{"formula": "Al8BiP7 (1 1 0)", "sg": "F-43m", "xc": "ML-r2SCAN+rVV10", "ionization energy [eV]": 5.53}
{"formula": "GdAlWO6 (1 2 0)", "sg": "Pna21", "xc": "ML-r2SCAN meta-GGA", "ionization energy [eV]": 6.78}
{"formula": "K2Rb2GePb3 (1 1 2)", "sg": "I41/a", "xc": "ML-r2SCAN meta-GGA", "ionization energy [eV]": 2.17}
{"formula": "Y2AlN3 (1 0 0)", "sg": "Pnma", "xc": "ML-r2SCAN+rVV10", "ionization energy [eV]": 4.12}
{"formula": "NaHg2InTe4 (0 0 1)", "sg": "I-42m", "xc": "ML-r2SCAN meta-GGA", "ionization energy [eV]": 5.55}
{"formula": "SeIBr (1 0 0)", "sg": "Pna21", "xc": "ML-r2SCAN meta-GGA", "ionization energy [eV]": 6.09}
{"formula": "Li3TlGa2O6 (10-10)", "sg": "P-31m", "xc": "ML-r2SCAN+rVV10", "ionization energy [eV]": 6.08}
{"formula": "BeGa2SiN4 (1 0 0)", "sg": "Pna21", "xc": "ML-r2SCAN+rVV10", "ionization energy [eV]": 5.81}
{"formula": "La2NiO4 (11-20)", "sg": "P-3m1", "xc": "ML-r2SCAN+U+rVV10", "ionization energy [eV]": 4.49}
{"formula": "Mg4SnO5", "sg": "C2", "case": "(20-1) surface", "xc": "ML-r2SCAN+rVV10", "ionization energy [eV]": 4.37}
{"formula": "TlGa5Te8 (1 1 2)", "sg": "I-4m2", "xc": "ML-r2SCAN meta-GGA", "ionization energy [eV]": 5.38}
{"formula": "SrSiBi6O12 (10-10)", "sg": "P321", "xc": "ML-r2SCAN meta-GGA", "ionization energy [eV]": 5.29}
{"formula": "Li2SrCr2Se5 (1 0 0)", "sg": "P1", "xc": "ML-r2SCAN meta-GGA", "ionization energy [eV]": 4.86}
{"formula": "ZnAuGaS3 (0 1 0)", "sg": "Cm", "xc": "ML-r2SCAN+rVV10", "ionization energy [eV]": 5.82}
{"formula": "N (10-11)", "sg": "R-3", "xc": "ML-r2SCAN+D4", "ionization energy [eV]": 8.71}
{"formula": "AsPSe3 (4 1 1)", "sg": "Ima2", "xc": "ML-r2SCAN+rVV10", "ionization energy [eV]": 5.52}
{"formula": "Na2Pb3S4", "sg": "C2/m", "case": "(100) surface", "xc": "ML-r2SCAN meta-GGA", "ionization energy [eV]": 4.38}
{"formula": "Y2O2(SeO3)", "sg": "P21/c", "case": "(1 0 0) slab", "xc": "ML-r2SCAN meta-GGA", "ionization energy [eV]": 6.41}
{"formula": "FrCeTe2 (0001)", "sg": "R-3m", "xc": "ML-r2SCAN+rVV10", "ionization energy [eV]": 1.58}
{"formula": "CuGaO2 (0 1 0)", "sg": "Pca21", "xc": "ML-r2SCAN meta-GGA", "ionization energy [eV]": 5.22}
{"formula": "Cs3NaCu2Te2S (0 1 0)", "sg": "Cmcm", "xc": "ML-r2SCAN meta-GGA", "ionization energy [eV]": 3.18}
{"formula": "CaMgGe2O6", "sg": "C2/c", "case": "(010) surface", "xc": "ML-r2SCAN meta-GGA", "ionization energy [eV]": 7.21}
{"formula": "BaSm2Te4 (21-31)", "sg": "P-62m", "xc": "ML-r2SCAN meta-GGA", "remark": "4f levels left out", "ionization energy [eV]": 5.05}
{"formula": "KYZnTe3 (1 1 0)", "sg": "Cmcm", "xc": "ML-r2SCAN meta-GGA", "ionization energy [eV]": 4.58}